Estimated by a model fitted to DFT

{"formula": "monoclinic HfO2", "case": "Ni on the Hf sublattice and the Na_i defect on neighbouring sites", "xc": "ML-predicted HSE06", "remark": "shallow levels aren't counted", "transition level below conduction band (+2/+1) [eV]": 5.42}
{"formula": "rutile SnO2", "sg": "P42/mnm", "case": "Si replacing a Sn atom next to interstitial Cl", "xc": "ML-estimated HSE06", "remark": "shallow levels aren't counted", "distance of the +2/+1 level below the conduction band [eV]": 2.39}
{"formula": "bixbyite In2O3", "sg": "Ia-3", "case": "complex of a single Ga atom replacing In and Y occupying one In site at nearest-neighbour separation", "xc": "ML-estimated HSE06", "remark": "shallow levels aren't counted", "CBM-referenced depth of ε(+1/0) [eV]": 2.26}
{"formula": "w-AlN", "case": "Mn_Al substitutional defect as a nearest neighbour of Ca occupying one Al site", "xc": "ML-predicted HSE06", "remark": "shallow levels aren't counted", "+1/0 transition level relative to the CBM (downward) [eV]": 4.43}
{"formula": "germanium", "case": "interstitial Li next to interstitial Li", "xc": "ML-estimated HSE06", "remark": "shallow levels aren't counted", "E_C − ε(+2/0) [eV]": 0.12}
{"formula": "α-quartz SiO2", "case": "C_O-Be_i pair", "xc": "ML-predicted HSE06", "remark": "shallow levels aren't counted", "ε(-1/-2) measured down from the conduction band edge [eV]": 0.67}
{"formula": "Si2N2O", "sg": "Cmc21", "case": "extra Na atom between lattice sites paired with substitutional N on the O site at nearest-neighbour distance", "xc": "ML-HSE06", "remark": "shallow levels aren't counted", "transition level below conduction band (+1/0) [eV]": 5.52}
{"formula": "wurtzite ZnO", "sg": "P63mc", "case": "one C atom in an interstitial position directly beside In on the Zn sublattice", "xc": "surrogate HSE06", "remark": "shallow levels aren't counted", "ε(+3/+2) measured down from the conduction band edge [eV]": 2.09}